Estimated by a model fitted to DFT

ML-HSE06 gives P on Zn's site next to a vacancy of S in zinc-blende ZnS (F-43m) a binding energy (positive if they attract) (P_Zn(+1) + v_S(+2) → P_Zn–v_S(+3)) of -0.7 eV. ML-predicted r2SCAN predicts that vacancy-assisted diffusion of substitutional Br on O sites in tetragonal tin(II) oxide (P4/nmm) (q = +1) has a migration barrier of 2.02 eV. ML-estimated HSE06 gives a nearest-neighbor Be_i–Be_Hf pair in ordered Hf0.5Zr0.5O2 (Pc) (an ordered alloy) a binding energy (positive if they attract) (Be_Hf(0) + Be_i(+2) → Be_Hf–Be_i(+2)) of 1.42 eV. ML-estimated HSE06 gives a nearest-neighbor Zn_Ga–Cd_Ga pair in indium gallium zinc oxide (P2/m) (an ordered alloy) (remark: shallow levels aren't counted) a transition level above valence band (0/-1) of 0.68 eV. ML-HSE06 gives a nearest-neighbor Mn_i–Ca_Sc pair in cubic scandium sesquioxide (Ia-3) a binding energy (positive if they attract) (Ca_Sc(-1) + Mn_i(+1) → Ca_Sc–Mn_i(0)) of 0.5 eV. ML-estimated r2SCAN predicts that I migration by the interstitial mechanism in CdTe (F-43m) (zinc-blende, charge +1) has a migration barrier of 0.66 eV. ML-estimated HSE06 gives a nearest-neighbor Be_i–Ba_B pair in h-boron nitride (remark: shallow levels aren't counted) a transition level above valence band (+1/-1) of 4.81 eV. estimated HSE06 predicts that a nearest-neighbor Fe_i–O_S pair in 2H-tungsten(IV) sulfide (P6_3/mmc) has a binding energy (positive if they attract) (Fermi level at mid-gap) of 0.09 eV. estimated HSE06 predicts that C on O's site next to interstitial Mn in rutile GeO2 (P42/mnm) (remark: shallow levels aren't counted) has a transition level below conduction band (+5/+3) of 3.04 eV. estimated HSE06 gives a nearest-neighbor Se_O–Lu_Hf pair in m-hafnium(IV) oxide a binding energy (positive if they attract) (Lu_Hf(-1) + Se_O(+2) → Lu_Hf–Se_O(+1)) of 0.78 eV. ML-predicted HSE06 predicts that a complex of Mn at an interstitial site and vanadium on the Si site in 4H-carborundum (remark: shallow levels aren't counted) has a transition level above valence band (+2/+1) of 0.98 eV. surrogate HSE06 predicts that Te on Ge's site next to interstitial Ni in diamond-cubic Ge (Fd-3m) has a binding energy (positive if they attract) (Te_Ge(+2) + Ni_i(0) → Te_Ge–Ni_i(+2)) of -0.08 eV. ML-HSE06 predicts that I on N's site next to interstitial N in wurtzite GaN (P63mc) (remark: shallow levels aren't counted) has a transition level above valence band (+2/+1) of 0.61 eV. surrogate HSE06 predicts that a nearest-neighbor Sr_Ga–Cd_Ga pair in gallium monoarsenide has a binding energy (positive if they attract) (Cd_Ga(-1) + Sr_Ga(-1) → Cd_Ga–Sr_Ga(-2)) of -0.28 eV. estimated HSE06 gives Ge on Ga's site next to O on Ga's site in beta-Ga2O3 (C2/m) a binding energy (positive if they attract) (Ge_Ga(+1) + O_Ga(0) → Ge_Ga–O_Ga(+1)) of 0.3 eV. ML-HSE06 gives a nearest-neighbor Be_i–Re_Al pair in aluminium nitride a binding energy (positive if they attract) (Re_Al(0) + Be_i(+2) → Re_Al–Be_i(+2)) of 0.68 eV. estimated HSE06 gives a nearest-neighbor Fe_i–Zn_Ga pair in gallium monophosphide a binding energy (positive if they attract) (between neutral defects) of 1.74 eV. estimated r2SCAN predicts that vacancy-assisted diffusion of substitutional Ca on Ti sites in rutile titanium(IV) oxide (P4_2/mnm) (q = -6) has a migration barrier of 1.99 eV. ML-estimated HSE06 predicts that a nearest-neighbor W_Si–Mg_Hf pair in hafnon (hafnium(IV) silicate) has a binding energy (positive if they attract) (Mg_Hf(-2) + W_Si(+1) → Mg_Hf–W_Si(-1)) of 1.03 eV. ML-estimated HSE06 gives a nearest-neighbor Vac_Be–As_Be pair in bromellite (beryllium monoxide) a binding energy (positive if they attract) (As_Be(-1) + v_Be(-2) → As_Be–v_Be(-3)) of -0.66 eV. ML-predicted r2SCAN predicts that I migration by the interstitial mechanism in SiGe (F-43m) (ordered zinc-blende, charge +1) has a migration barrier of 1.79 eV. ML-estimated HSE06 predicts that a nearest-neighbor K_i–Hf_In pair in indium monophosphide has a binding energy (positive if they attract) (between neutral defects) of -0.28 eV. estimated HSE06 predicts that a nearest-neighbor Zn_Si–Y_Si pair in α-quartz silicon(IV) oxide has a binding energy (positive if they attract) (Y_Si(-1) + Zn_Si(-1) → Y_Si–Zn_Si(-2)) of 0.18 eV. surrogate HSE06 predicts that a nearest-neighbor Si_N–O_N pair in disilicon dinitride oxide (Cmc2_1) has a binding energy (positive if they attract) (O_N(+1) + Si_N(-1) → O_N–Si_N(0)) of 1.18 eV. ML-HSE06 gives a nearest-neighbor Se_O–Nb_In pair in bixbyite diindium trioxide (Ia-3) (remark: shallow levels aren't counted) a transition level below conduction band (+4/+2) of 1.84 eV. estimated HSE06 gives a nearest-neighbor F_i–Se_Si pair in elemental silicon (remark: shallow levels aren't counted) a transition level above valence band (+1/0) of 1.11 eV. ML-predicted HSE06 gives a nearest-neighbor Mg_C–Fe_C pair in cubic diamond (carbon) a binding energy (positive if they attract) (Fermi level at the valence band's top) of 4.32 eV. estimated HSE06 gives a nearest-neighbor Vac_As–Cl_As pair in aluminium arsenide a binding energy (positive if they attract) (between neutral defects) of 1.31 eV. estimated HSE06 gives Cu on Al's site next to F on O's site in α-Al2O3 (R-3c) (remark: shallow levels aren't counted) a transition level below conduction band (+1/0) of 7.09 eV. ML-predicted r2SCAN predicts that As migration by the interstitial mechanism in ZnTe (F-43m) (zinc-blende, charge -1) has a migration barrier of 0.59 eV. ML-r2SCAN gives vacancy-assisted diffusion of substitutional Sr on Ru sites in elemental ruthenium a migration barrier of 2.67 eV. ML-r2SCAN predicts that migration of the C interstitial in zinc monoxide (q = 0) has a migration barrier of 1.47 eV.